Approximate values from a learned model for real and hypothetical materials:

Ge$_4$RhC$_2$ (#63)
functional: ML-r2SCAN
reflectivity (650 nm): 43 %

Hf2RhPd5 (Pbam)
functional: ML-r2SCAN
imaginary part of the interband dielectric function at 0.5 eV: 13

RbTlCdCl$_6$ (#149)
functional: ML-r2SCAN+rVV10 shifted to the HSE06 gap
index of refraction at 589 nm for light polarized perpendicular to the c-axis: 1.8

IRhSb$_3$ (#38)
functional: ML-r2SCAN+rVV10
resistivity–mean free path product (ρλ): 33 ×10⁻¹⁶ Ω m²

Zr$_5$CoIr$_6$ (#71)
functional: ML-r2SCAN
ρλ along the worst axis: 36 ×10⁻¹⁶ Ω m²

Cr$_3$SiP$_4$ (#47)
functional: ML-r2SCAN
C44: 108 GPa

Li$_5$PO (#33)
functional: ML-r2SCAN+rVV10
average volume per atom: 12 A^3/atom

CaLaY$_2$As$_4$ (#10)
functional: ML-r2SCAN+rVV10
resistivity–mean free path product (ρλ): 27 ×10⁻¹⁶ Ω m²

TlNdTe2 (R-3m)
functional: ML-r2SCAN+rVV10
c-axis hole mass m$_h$,c: 0.16 m_0

La$_3$Ag$_4$Al$_4$ (#71)
functional: ML-r2SCAN
σ$_{abs}$/V for a small spherical nanoparticle in water at λ = 700–1350 nm: 6.9 μm²/μm³

RuAs (#187)
functional: ML-r2SCAN
imaginary part of the interband dielectric function at 0.5 eV: 15

ordered Cs$_{0.5}$Na$_{0.5}$GaH$_4$ (#148)
functional: ML-r2SCAN with spin–orbit coupling
spin-splitting coefficient α$_{VB}$: 0.000 eV Å